Estimates, from a fitted model

Columns: ML-estimated electrical resistivity ρ [μΩ cm]; ML-estimated total thermal conductivity [W/m·K]; ML-estimated Debye temperature [K]; ML-estimated energy of formation [eV atom⁻¹]; ML-estimated fusion temperature [K]
Al6Ca = 17, 47, 439, -0.16, 1061
P2Pt4Y = 120, 7.4, 234, -0.9, 1600
As2Rh2Sm (P4/nmm) = 65, 14, 300, -1.0, 1805
GeInSm = 72, 12, 247, -0.69, 1378
LiPRu = 110, 12, 368, -0.71, 1424
AsDyRu = 120, 9, 300, -1.0, 1963
B2LuNNi2 = 44, 22, 390, -0.77, 1921
B2Ru2Si = 40, 30, 569, -0.42, 1952
AlB2Mo2 (Cmmm) = 51, 27, 644, -0.48, 2151
Tb(Ge3Ru)4 = 250, 3.2, 361, -0.33, 1429